Estimated by a model fitted to DFT

Crystal  Symmetry  Case  Theory  Remark  Result
diamond cubic silicon  -  Ni_i–Pd_Si pair  ML-predicted HSE06  -  binding energy Eb for neutral defects (> 0 is attractive) 0.5 eV
polar orthorhombic hafnia  No. 29  Mg_Hf–Lu_Hf pair  ML-estimated HSE06  shallow levels aren't counted  donor level (+/0) above Ev 0.63 eV
monoclinic zirconium dioxide  No. 14  Si_Zr–As_O pair  surrogate HSE06  shallow levels aren't counted  transition level (7+/5+) above Ev 0.77 eV
ZnSe (zinc selenide)  No. 216  interstitial Cr (Cr_i) diffusion, zinc-blende, q=+1  estimated HSE06  -  migration barrier 0.51 eV
β-Si3N4  P63/m  N on Si's site next to P on Si's site  ML-predicted HSE06  -  binding energy Eb for (N_Si-P_Si)^{2-} formed from N_Si^{3-} + P_Si^{+} (> 0 is attractive) 2.69 eV
c-boron nitride  -  Na_B–Li_B pair  estimated HSE06  shallow levels aren't counted  acceptor level (0/-) below Ec 4.01 eV
InGaZnO4 (IGZO)  No. 10  S_O–Al_Zn pair, alloy with ordered site occupancy  ML-predicted HSE06  -  binding energy Eb for (Al_Zn-S_O)^{5+} formed from Al_Zn^{+} + S_O^{4+} (> 0 is attractive) -1.69 eV
alpha-quartz silica  -  C_i–Zn_Si pair  estimated HSE06  -  binding energy Eb for neutral defects (> 0 is attractive) 5.69 eV
ordered Hf0.5Zr0.5O2  No. 7  V_Zr–N_O pair, alloy with ordered site occupancy  ML-estimated HSE06  shallow levels aren't counted  transition level (-/3-) above Ev 2.99 eV
In2O3 (indium(III) oxide)  No. 206  interstitial Nb (Nb_i) diffusion, bixbyite, q=+2  surrogate r²SCAN  -  migration barrier 1.77 eV
alpha-aluminum oxide  No. 167  Zn_Al–Sn_Al pair  ML-estimated HSE06  shallow levels aren't counted  donor level (+/0) above Ev 0.5 eV
wurtzite gallium nitride  -  Be_i–W_Ga pair  estimated HSE06  -  binding energy Eb for p-type limit, EF = Ev (> 0 is attractive) -2.45 eV
MgO (magnesium oxide)  No. 225  interstitial S (S_i) diffusion, rock-salt, q=-2  ML-estimated HSE06  -  migration barrier 1.81 eV
4H-silicon carbide  -  vanadium at the C position adjacent to Cd at the C position  ML-HSE06  -  binding energy Eb for (Cd_C-vanadium_C)^{2-} formed from Cd_C^{2-} + vanadium_C^{0} (> 0 is attractive) 0.59 eV
Ag (silver)  No. 225  Ag-vacancy-assisted migration of Ag-site Pt, fcc  ML-predicted r²SCAN  -  migration barrier 0.91 eV
zinc-blende GaAs  F-43m  Ge on Ga's site next to Sn on Ga's site  ML-predicted HSE06  -  binding energy Eb for (Ge_Ga-Sn_Ga)^{2+} formed from Ge_Ga^{+} + Sn_Ga^{+} (> 0 is attractive) -0.28 eV